Rough figures, taken from calculations and perturbed at random.

Approximate DFT-r2SCAN predicts the work of separation W_sep without relaxation for Ni3Co on amorphous SiO2 (remark: a learned potential made the glass) to be about 1.04 J m-2.
Question: For the SrTiO3(100)/YN(100) heterointerface, what is the hole barrier from the film into the substrate in approximate r2SCAN+rVV10 with HSE06 band edges? Answer: -2.18 eV.
Using approximate dielectric-dependent hybrid with spin–orbit coupling, we find that the hole barrier from the first layer into the second layer for the BaSnxTi1−xO3 (x = 0.5)–LaInO3 heterointerface grown on BaSn0.5Ti0.5O3(001) is about -0.38 eV.
Next is Be substituting for Ge or Si at the Si0.75Ge0.25/Si(001) heterointerface (0.84×10¹⁴ per cm²) (remark: the alloy is an ordered stand-in), where approximate DFT-r2SCAN puts the segregation energy from bulk Si at about -0.30 eV.
We report the approximate r2SCAN+rVV10 ideal work of separation (unrelaxed) for the PdBi2/arsenene monolayer contact as 0.42 J m-2.
If approximate r2SCAN+rVV10 with HSE06 band edges is used for the Pb2OClF(111)/Li3Sb(111) heterointerface, the resulting electron barrier from the substrate into the film is about -1.26 eV.
According to approximate HSE06 with spin–orbit coupling, the hole barrier from the first layer into the second layer for In0.5Al0.5P/In0.125Al0.375Ga0.5As on GaAs(110) equals about -0.63 eV.
Applied to a Σ7(0001) Ru twist boundary co-doped with O (interstitial site 1) and S (spacious substitutional site), approximate r2SCAN (VASP, on a learned potential's structure, cutoff ev: 450, mesh ang: 32, semicore: True) gives the per-defect segregation energy as -1.6 eV.
Result for Pnma Ca2Ge(100) on P4/nmm BaHfN2(001), approximate r2SCAN+rVV10 with HSE06 band edges level, electron barrier from the substrate into the film: 0.5 eV.
As for S-doped a-Ti0.33(Si,Ge)0.67/Si0.5Ge0.5 contact sample 4 (dopant on Si site 1, plane 4, coordination: 1 Ge + 3 Si), the change in electron Schottky barrier height with approximate r2SCAN (VASP, relaxed, k points: 4) comes out at -0.44 eV.
The short answer is that the approximate DFT-r2SCAN grain boundary segregation free energy for Ti in Rh at 400 K is about -0.2 eV.
The interfacial segregation energy relative to bulk Si0.75Ge0.25 obtained with approximate DFT-HSE06 for Tl substituting for Ge or Si at the Si0.75Ge0.25/Si(001) heterointerface (1.69×10¹⁴ per cm²) (remark: the alloy is an ordered stand-in) is 0.02 eV.
